CdS/GaAs0.0625Sb0.9375 on Zn0.625Cd0.375Se(001) | ML-HSE06 with spin–orbit coupling (remark: this method failed a lab check) | conduction band lineup (second layer measured from the first layer): 0.75 eV
MnH10C8O12 (space group #2) | ML-HSE | ion-clamped dielectric constant: 2.79
P42/mnm RuO2(110) on Pm-3m ScPd3(110) | ML-r2SCAN+rVV10 (remark: this method failed a lab check) | work of separation per unit area: 2.91 J/m^2
K3Pu2S6Tl (space group #12) | ML-PBEsol+U | ion-clamped dielectric constant: 7.42
(2 1 1)-oriented Cu2LaO4 surface (space group #88), from the bulk band edges | ML-HSE | ionization potential (IP): 5.76 eV
MgNbZn6 (space group #123) | ML-r²SCAN | heat of formation: -0.08 eV/atom
GeK3O4 (space group #121) | ML-r²SCAN | heat of formation: -1.64 eV/atom
Ba3F24Hf4Rb2 (space group #113), Ba and Hf on each other's sites, charge: 0 | ML-r2SCAN+rVV10 | swap energy ΔE_swap for two nearby atoms: 2.59 eV
Au2Ge7SiTe19W (space group #62) | ML-r2SCAN+rVV10 (remark: without LO-TO splitting) | maximum zone-center phonon frequency (no LO-TO splitting): 335 cm-1
BiSe6Y3 (space group #148), temp. 300 K | ML-r2SCAN+rVV10 | lattice thermal conductivity without isotope scattering: 2.12 W/m-K
P4/nmm BaHCl(101) on Pbam Ca2SnO4(111) | ML-r2SCAN+rVV10 with HSE06 band edges | valence band lineup (film measured from the substrate): 0.53 eV
β-Al1.25In0.25Ga0.5O3/β-(AlxGa1−x)2O3 (x = 0.75) heterojunction, coherently strained to (−201)-oriented β-Ga2O3 | an ML model of a dielectric-dependent hybrid with spin–orbit coupling (remark: this method failed a lab check) | conduction band lineup (second layer measured from the first layer): 0.41 eV
Au3Ba2Sn (space group #143) | ML-r²SCAN | shear modulus of elasticity: 15.7 GPa
Cu2NbP (space group #141), neutral Cu-site vacancy (VCu), Cu-rich growth conditions | ML-r²SCAN | formation energy E_f: 0.34 eV
Si1−xGex (x = 0.9375)/Al0.5625Ga0.4375As0.4375P0.5625 heterojunction, coherently strained to (001)-oriented GaAs0.9375P0.0625 | ML-HSE06 with spin–orbit coupling (remark: this method failed a lab check) | valence band lineup (first layer measured from the second layer): 1.12 eV
BiFeO5Sm (space group #4), temp. 300 K | ML-r²SCAN | lattice thermal conductivity without isotope scattering: 2.49 W/m-K
Ti11W5C15 (space group P4mm), neutral C vacancy, C-rich | ML-r²SCAN | formation energy E_f: 0.01 eV
(11-20)-oriented As2CaMn2 surface (space group #160), from the bulk band edges | ML-HSE | ionization potential (IP): 4.24 eV
Al9Fe4Hf7Mn3Ti (space group #166) | ML-r²SCAN | predicted Eg: 0.00 eV
amorphous Sn51Sb36Al13 oxide | ML-r2SCAN+rVV10 (remark: a learned potential made the glass) | Young's modulus: 119 GPa
glassy S0.43La0.39Te0.18 | ML-r2SCAN+rVV10 (remark: a learned potential made the glass) | Young's modulus: 45.6 GPa
P6Pt2Si (space group #14), Pt-site vacancy (VPt) | ML-r2SCAN with HSE06 band edges (remark: further charges may be stable) | trap level Et − Ev (0/1-): 0.26 eV
Y3HfTa8Mn12 (space group C2/m), (131) surface | an ML model of the study of adsorption in HSE06 (starting from r2SCAN's structures) | DFT-HSE06 adsorption energy of atomic hydrogen: -1.10 eV
X1-O5SiTm2, H interstitial (H_i) | an ML model of the study of a defect (r2SCAN, against HSE06's band edges) (remark: further charges may be stable) | defect formation energy at mid-gap under the most favorable growth conditions: 1.27 eV